Output of a DFT surrogate for known or invented materials (not calculations):

Calculations on BaCdSeO6 (space group I-4, no. 82) with ML-r2SCAN, quasi-harmonic to first order yield an average linear CTE at 300 K (r2SCAN) of 11.9 10⁻⁶/K.
Calculations on a-B2O3–BaO (90.5 mol% B2O3, 9.5 mol% BaO) with ML-r2SCAN meta-GGA (remark: a learned potential made the glass) yield an ε(0) of 4.33.
With ML-r2SCAN meta-GGA, we obtain for Zr4RhZn (space group I422, no. 97) an estimated E_gap of 0.00 eV.
Calculations on AgNiS4 (space group C2/c) with ML-r2SCAN+rVV10 yield a bulk elastic modulus of 33.1 GPa.